{"formula": "TiGa3 on SiGe(001)", "xc": "ML-r²SCAN", "interface energy [J/m²]": 1.08}
{"formula": "TiIr3 contact to InGaAs2(110)", "xc": "ML-r²SCAN", "interface energy [J/m²]": 0.93}
{"formula": "Pt5Ga3 contact to β-Ga2O3(100)", "xc": "ML-r²SCAN", "interface energy [J/m²]": 1.31}
{"formula": "Ni2In3 contact to Si(001), with Zn segregation", "xc": "ML-r²SCAN", "interface energy [J/m²]": 0.78}